Zn3CrN4 [Pnma] by ML-r2SCAN meta-GGA → r2SCAN gap without the coupling 1.24 eV
Mn3Ni4In [I4/mmm] by ML-r2SCAN meta-GGA → absorption of a small sphere in water (700 to 1350 nm) 8.09 μm²/μm³
Cs2MgZnAs2 [Cc] by ML-r2SCAN+rVV10 → distance to the next conduction band 0.55 eV
La3Mg3Pt2In [P-62m] by ML-r2SCAN meta-GGA → absorption of a small sphere in water (700 to 1350 nm) 5.04 μm²/μm³
Y3Al2SiGe2BO15 [C2/c] by ML-r2SCAN shifted to the HSE06 gap → onset of direct absorption at 10 per μm 7.25 eV
SrAgTaS4 [P2_1/m] by ML-r2SCAN+rVV10 → elastic constant (C44) 10.5 GPa
Zr2Ir3Pt3 [Pmmm] by ML-r2SCAN meta-GGA → resistivity times mean free path 12.2 ×10⁻¹⁶ Ω m²
HgAs2 [P4_12_12] by ML-r2SCAN meta-GGA → estimated least direct gap slope with log volume -3.68 eV
Rh2AuGa [Fm-3m], neutral Ga vacancy (V_Ga) by ML-r2SCAN meta-GGA → change of the net moment by a vacancy 0.003 μB
CuTe on GaN(10-10) by ML-r2SCAN with HSE06 band edges (remark: this method failed a lab check) → hole barrier 1.95 eV
Ti3In2AgSn12 [C2/c] by ML-r2SCAN meta-GGA → elastic constant (C33) 108 GPa
Zr21Ti10In21MoRh14 [R3m] by ML-r2SCAN meta-GGA → resistivity times mean free path along best axis 32.7 ×10⁻¹⁶ Ω m²
In0.6875Ga0.3125As0.25P0.75/gallium arsenide heterostructure, coherently strained to (110)-oriented GaAs by ML-HSE06 + SOC → estimated second layer's gap 1.31 eV
Ca2MnPd3Sb4 [P-4m2] by ML-r2SCAN meta-GGA → interband ε2 (2 eV) 9.8
Sc6Au2Te3Se [C2/m] by ML-r2SCAN+rVV10 → reflectance (450 nm) 32.1 %
CoNiMo2S4O4 [P-6m2] by ML-r2SCAN+rVV10 → density 4.73 g/cm³
Ca2PdPt3Sb4 [P-4m2] by ML-r2SCAN meta-GGA → reflectance (633 nm) 53.0 %
CaBLiAg [P-3m1] by ML-r2SCAN meta-GGA → plasmonic quality −ε1/ε2 at 633 nm 1.22
Pu3Fe3Ni3Rh2 [Pmmm] by ML-r2SCAN meta-GGA → resistivity times mean free path along worst axis 34.3 ×10⁻¹⁶ Ω m²
Tm2MgS4 [Fd-3m] by ML-r2SCAN+rVV10 shifted to the HSE06 gap → onset of direct absorption at 10 per μm 4.26 eV
RbGaH4 [Pnma] by ML-r2SCAN shifted to the HSE06 gap → direct absorption at 589 nm 0.0 per μm
CsCdScS3 [Cmcm] by ML-r2SCAN shifted to the HSE06 gap → estimated onset above band gap 0.152 eV
BaSrRu2S6 [P2_1/m] by ML-r2SCAN meta-GGA → vibrational free energy (600 K) -129 meV/atom
CeTi4Sb5Pd8 [P4mm] by ML-r2SCAN meta-GGA → highest plasma frequency 2.33 eV
In0.625Al0.375P/Al0.9375Ga0.0625As0.75Sb0.25 on GaAs(001) by ML-HSE06 + SOC → estimated first layer's gap 2.16 eV
Nb2Lu [C2/m] by ML-r2SCAN meta-GGA → sunlight absorbed by an opaque piece 37.0 %
Zr5Ti2Cd5B4 [P4mm] by ML-r2SCAN meta-GGA → elastic constant (C11) 239 GPa
TlGaO3 [Pnma] by ML-r2SCAN+U → estimated least direct gap slope with log volume -5.67 eV
Tb5GeTe5 [C2/m] by ML-r2SCAN meta-GGA → vibrational free energy (50 K) 18.5 meV/atom
Pt5Cd2AlSi7 [R3m] by ML-r2SCAN meta-GGA → sunlight absorbed by an opaque piece 43.6 %
MgMnP4O12 [C2/c] by ML-r2SCAN+U → highest phonon frequency 1375 cm-1
AgScTe2 [P-3m1], Ag interstitial (Ag_i) by ML-DD-RSH-CAM (remark: further charges may be stable) → transition level below conduction band (+1/0) 0.00 eV